According to an ML model of the study of adsorption in HSE06 (starting from r2SCAN's structures), a FeN3Rb2(010) slab in Pmna has a HSE06-calculated hydrogen adsorption energy ΔE_H of -0.24 eV. At the ML model of the study of adsorption in HSE06 (starting from r2SCAN's structures) level, a Ga9Nb2Ti4(001) slab in Pmma shows a HSE06 adsorption energy of OH of -0.74 eV.